Crystal	Space group	Functional	abs((N_↑ − N_↓)/(N_↑ + N_↓)) at EF [%]
Ti4Cu3Si4Mo2F3	P2/m, no. 10	ML-OFR2	2.3